A fitted model's guesses for possibly hypothetical materials (not first-principles results).

When Ba20MnAl7Ge4 (I4/mcm) is calculated with ML-r2SCAN, the formation energy is -0.3 eV/atom.
We ran ML-r2SCAN on HfIn$_2$Ga$_9$CuPd$_3$ (P$\bar{3}$m1) and found that its formation energy is -0.3 eV/atom.